Ca<sub>4</sub>Al<sub>6</sub>O<sub>13</sub>(100) [I-43m]/CaTe(100) [Fm-3m]; ML-r2SCAN+rVV10 with HSE06 band edges; band offset VBM(Ca<sub>4</sub>Al<sub>6</sub>O<sub>13</sub>) − VBM(CaTe): -3.35 eV
KBiS<sub>2</sub>(10-14) [R-3m]/Bi<sub>2</sub>Te<sub>3</sub>(0001) [R-3m]; ML-r2SCAN+rVV10 with HSE06 band edges; band offset VBM(KBiS<sub>2</sub>) − VBM(Bi<sub>2</sub>Te<sub>3</sub>): 0.01 eV